ordered La$_5$Al$_{1.2}$Ga$_{1.8}$PPt in #8
functional: ML-r2SCAN
remark: without LO-TO splitting
highest zone-center phonon frequency: 273 cm⁻¹

Mn$_3$Nb$_6$O$_{11}$ in #164
functional: ML-r2SCAN+U
remark: without LO-TO splitting
highest zone-center phonon frequency: 676 cm⁻¹

SrHgTiTaO$_6$ in #216
functional: ML-HSE06
remark: without LO-TO splitting
highest zone-center phonon frequency: 871 cm⁻¹

RaAlF$_5$ in #19
functional: ML-r2SCAN
remark: without LO-TO splitting
highest zone-center phonon frequency: 685 cm⁻¹